Neural-network predictions

trigonal TaTi₄RbO₂C₄ (space group P3m1) / ML-r2SCAN+rVV10 / modulus of elasticity in shear: 88 GPa
orthorhombic TcF₄ (space group Fdd2), F-site S / ML-r2SCAN with HSE06 band edges (remark: further charges may be stable) / charge-state transition level (0/1+) referenced to the VBM: 1.28 eV
Hg₀.₁₈₇₅Zn₀.₈₁₂₅Se–Al₀.₅₆₂₅Ga₀.₄₃₇₅As₀.₆₈₇₅P₀.₃₁₂₅ heterointerface grown on GaAs(001) / ML-HSE06+SOC (remark: this method failed a lab check) / conduction band step from the first layer to the second layer: 0.56 eV
Al₂O₃/Pt₃W interface / ML-r2SCAN (remark: a learned potential made the glass) / unrelaxed W_ad: 1.47 J m⁻²
hexagonal Nb₃Ce₅Se (space group P6₃/mcm), (0001) surface / ML-LDA / vacuum work function: 3.45 eV
amorphous SiO₂/HfO₂ gate stack with 75% Ga–25% B oxide dipole layer / ML-r2SCAN (remark: a learned potential made the glass; this method failed a lab check; the HfO2 is largely crystalline) / V_th shift: 0.097 V
In0.5Ga0.5As/GaAs0.625P0.375 on Al0.5625Ga0.4375As(110) / ML-HSE06+SOC (remark: this method failed a lab check) / valence band step from the second layer to the first layer: 0.36 eV
tetragonal AlAu₄Zn₂ (space group I4/mmm) / ML-r2SCAN / enthalpy of formation: -0.22 eV atom⁻¹